Estimates, from a fitted model

Columns: ML-estimated elastic stiffness constant C44 [GPa]; ML-estimated volume per atom [Å³ per atom]; ML-estimated polycrystalline bulk modulus [GPa]
Ba3ClF4I3Sr, 20.1 26.5 38.7
GaIn2LiSe5, 21.6 26.0 33.6
Nb0.99Rh0.01, 21.5 18.08 174
Cr3Mo, 99 12.78 182
cubic AgBaF3 (Pm-3m), 13.7 17.32 57
cubic Mg2Sb (Fm-3m), 19.4 25.0 39.7
BGa3N4, 112 10.11 224
cubic Ti3As6.56Te0.44 (Im-3m), 65 17.61 111